# ML estimates for known or invented materials (not calculations)

Calculations on neutral Va$_\text{Ge}$ in tetragonal FeGe$_{2}$ (iron digermanide) (space group P4/mmm) (Ge-rich) with ML-r2SCAN meta-GGA yield an energy of formation of 1.0 eV. With ML-r2SCAN meta-GGA, we obtain for monoclinic Zn$_{6}$Si$_{4}$P$_{3}$Pt$_{2}$ (space group C2/m) a room-temperature resistivity of 52 μΩ·cm. With ML-r2SCAN meta-GGA, we obtain for Zn and C on each other's sites in La2RuZnC (space group P4/mmm) (charge: 0) a formation energy of a close antisite pair of 2.3 eV. With ML-HSE06 hybrid DFT, we obtain for tetragonal MgNiCu$_{2}$H$_{4}$ (space group I-42m) a predicted band gap of 0.3 eV. Calculations on tetragonal TaNi$_{5}$Pt$_{2}$ (space group I4/mmm) with ML-r2SCAN meta-GGA yield a predicted band gap of 0.0 eV. With ML-HSE06 hybrid DFT, we obtain for tetragonal PbVO$_{3}$ an ε$_{∞}$ of 5.0. With ML-r2SCAN meta-GGA, we obtain for tetragonal Ti$_{10}$Cu$_{3}$Si$_{4}$NiTe$_{3}$ (space group I4/mmm) a bulk modulus K of 87 GPa. With ML-HSE06 hybrid DFT, we obtain for S$_\text{O}$ in orthorhombic LiCl·H$_{2}$O (space group Cmcm) (remark: further charges may be stable) a transition level ε(+1/0) measured from the VBM of 1.6 eV. Calculations on Cl$_\text{O}$ in tetragonal lithium metaborate with ML-HSE06 hybrid DFT (remark: further charges may be stable) yield a transition level ε(+1/0) measured from the VBM of 7.1 eV. Calculations on F-43m GaAs(110) on R-3m KPrS2(10-14) with ML-r2SCAN+rVV10 with HSE06 band edges (remark: 4f levels left out) yield a valence band discontinuity ΔE$_{v}$ (positive if higher in GaAs) of 1.5 eV. With ML-r2SCAN meta-GGA, we obtain for rhombohedral Sr$_{3}$AgSbO$_{6}$ (space group R-3c) (300 K) an isotope-pure lattice thermal conductivity (LTC) of 2.2 W/(m K). With ML-r2SCAN+rVV10, we obtain for C6H8CaO7 (space group C2/m) an electron effective mass of 4 m0.